formula & space group & case & functional & IP [eV] \\
\hline
hexagonal VGa$_2$Cu$_3$O$_6$(10$\bar{1}$0) surface & P6$_3$/mcm & from the bulk band edges & ML-DFT-HSE06 & 5.75 \\
tetragonal TaLiNa$_2$Se$_4$(001) surface & P$\bar{4}$2m & from the bulk band edges & ML-r²SCAN+rVV10 & 5.21 \\
trigonal CO$_2$(10$\bar{1}$0) surface & P3$_2$21 & from the bulk band edges & ML-DFT-HSE06 & 10.55 \\
rhombohedral BaV$_2$O$_{11}$P$_2$(0001) surface & R$\bar{3}$c & from the bulk band edges & ML-DFT-HSE06 & 6.59 \\
monoclinic CrCu$_3$La$_4$O$_{12}$(10$\bar{1}$) surface & P2$_1$/m & from the bulk band edges & ML-DFT-HSE06 & 6.26 \\
Rb3Gd(PO4)2 & P-3m1 & (01-11) surface, from the bulk band edges & ML-DFT-r2SCAN & 5.14 \\
triclinic V$_2$Be$_2$O$_7$(10$\bar{1}$) surface & P$\bar{1}$ & from the bulk band edges & ML-DFT-r2SCAN & 8.12 \\
monoclinic HfRa$_2$S$_6$(10$\bar{1}$) surface & P2$_1$/c & from the bulk band edges & ML-r²SCAN+rVV10 & 4.62 \\
orthorhombic GeIrTe(211) surface & Pbca & from the bulk band edges & ML-DFT-r2SCAN & 5.12 \\
triclinic BaMg$_2$In$_2$O$_6$(11$\bar{2}$) surface & P$\bar{1}$ & from the bulk band edges & ML-DFT-r2SCAN & 5.46 \\
LaPO4 & Cmc21 & (011) surface, from the bulk band edges & ML-DFT-HSE06 & 7.99 \\
monoclinic MoBi$_2$O$_6$(001) surface & C2/m & from the bulk band edges & ML-DFT-HSE06 & 7.22 \\
orthorhombic ZnSc$_2$BaO$_5$(011) surface & Pnma & from the bulk band edges & ML-DFT-HSE06 & 5.26 \\
orthorhombic B$_2$O$_3$(010) surface & Fdd2 & from the bulk band edges & ML-DFT-r2SCAN & 8.93 \\
monoclinic Hf$_2$ZrO$_6$(001) surface & C2/c & from the bulk band edges & ML-DFT-HSE06 & 8.07 \\
monoclinic Pb$_2$H$_7$FeSe$_8$P(010) surface & P2$_1$/c & from the bulk band edges & ML-r²SCAN+U+rVV10 & 5.42 \\